ML-r2SCAN meta-GGA predicts that RaAlHO₃ (space group Cm) has an electronic band gap at the r2SCAN level without SOC of 4.38 eV.

ML-r2SCAN meta-GGA predicts that AlTa3(AsO4)6 (space group R3) has an electronic band gap at the r2SCAN level without SOC of 4.35 eV.

ML-r2SCAN meta-GGA predicts that CsK₂MgTl₂Br₇ (space group P2/m) has an electronic band gap at the r2SCAN level without SOC of 3.71 eV.

ML-r2SCAN meta-GGA gives GdHf₄HCN₈ (space group P1) an electronic band gap at the r2SCAN level without SOC of 1.81 eV.

ML-r2SCAN meta-GGA gives AgIn₄AlSe₈ (space group P4̄2m) an electronic band gap at the r2SCAN level without SOC of 0.82 eV.

ML-r2SCAN meta-GGA predicts that RhMg₂O₂(AsO₄) (space group Cmcm) has an electronic band gap at the r2SCAN level without SOC of 2.07 eV.

ML-r2SCAN meta-GGA predicts that Sr3SiGe3Sb2O16 (space group P21/m) has an electronic band gap at the r2SCAN level without SOC of 3.47 eV.

ML-r2SCAN meta-GGA gives Nb₃AsSb₆O₂₄ (space group R3) an electronic band gap at the r2SCAN level without SOC of 2.21 eV.

ML-r2SCAN meta-GGA predicts that Sc₄PdO₇ (space group C2/m) has an electronic band gap at the r2SCAN level without SOC of 0.94 eV.

ML-r2SCAN meta-GGA gives CsPaOI4 (space group C2/m) an electronic band gap at the r2SCAN level without SOC of 1.66 eV.

ML-r2SCAN meta-GGA gives BaSb₂Se₄ (space group Cc) an electronic band gap at the r2SCAN level without SOC of 1.45 eV.

ML-r2SCAN meta-GGA gives Si₁₄H₁₂ClCuI₂O₄ (space group C2/c) an electronic band gap at the r2SCAN level without SOC of 2.26 eV.

ML-r2SCAN meta-GGA predicts that AgSb₃O₆ (space group P2₁/c) has an electronic band gap at the r2SCAN level without SOC of 2.12 eV.

ML-r2SCAN meta-GGA predicts that C₁₄H₂₀FNBrS (space group P2₁) has an electronic band gap at the r2SCAN level without SOC of 3.41 eV.

ML-r2SCAN meta-GGA predicts that RbTlAg₂F₆ (space group R3) has an electronic band gap at the r2SCAN level without SOC of 1.05 eV.

ML-r2SCAN meta-GGA predicts that BaMg₂O₃ (space group Immm) has an electronic band gap at the r2SCAN level without SOC of 3.71 eV.

ML-r2SCAN meta-GGA gives Ca12In14As2H29N3 (space group P-1) an electronic band gap at the r2SCAN level without SOC of 0.99 eV.

ML-r2SCAN meta-GGA predicts that Sc₃Bi₃Au₂Se₆S₆ (space group P1̄) has an electronic band gap at the r2SCAN level without SOC of 0.60 eV.

ML-r2SCAN meta-GGA predicts that CsBe2H5 (space group C2) has an electronic band gap at the r2SCAN level without SOC of 4.83 eV.

ML-r2SCAN meta-GGA gives C₁₂H₁₄ClAs₃ (space group P1̄) an electronic band gap at the r2SCAN level without SOC of 3.23 eV.

ML-r2SCAN meta-GGA gives Dy2HfO5 (space group Cmcm) (remark: 4f levels left out) an electronic band gap at the r2SCAN level without SOC of 4.71 eV.

ML-r2SCAN meta-GGA gives BaRaZn2O4 (space group I4mm) an electronic band gap at the r2SCAN level without SOC of 1.95 eV.

ML-r2SCAN meta-GGA gives SrMgMnBr₆ (space group C2/m) an electronic band gap at the r2SCAN level without SOC of 3.96 eV.

ML-r2SCAN meta-GGA predicts that C₃H₉Br₃As₂ (space group P2₁/c) has an electronic band gap at the r2SCAN level without SOC of 2.73 eV.

ML-r2SCAN meta-GGA gives Cs₉Ca₂PaMo₂Se₁₂ (space group C2/m) an electronic band gap at the r2SCAN level without SOC of 1.22 eV.

ML-r2SCAN meta-GGA gives C₁₂H₁₄N₂O₃Mo₃ (space group P1̄) an electronic band gap at the r2SCAN level without SOC of 1.91 eV.

ML-r2SCAN meta-GGA gives CsKNdAgCl₈ (space group C2/c) (remark: 4f levels left out) an electronic band gap at the r2SCAN level without SOC of 0.91 eV.

ML-r2SCAN meta-GGA gives AgBaLuSe₃ (space group Cmcm) an electronic band gap at the r2SCAN level without SOC of 1.65 eV.

ML-r2SCAN meta-GGA predicts that C₄H₃N₃O₄Mg (space group P1̄) has an electronic band gap at the r2SCAN level without SOC of 3.28 eV.

ML-r2SCAN meta-GGA predicts that C₁₀H₁₈N₈Se₁₄U (space group P1̄) has an electronic band gap at the r2SCAN level without SOC of 1.15 eV.

ML-r2SCAN meta-GGA predicts that ZnP₂O₆ (space group P2₁2₁2₁) has an electronic band gap at the r2SCAN level without SOC of 5.54 eV.

ML-r2SCAN meta-GGA gives Hf₂Al₂In₂Ge₄S₁₅ (space group P1) an electronic band gap at the r2SCAN level without SOC of 1.69 eV.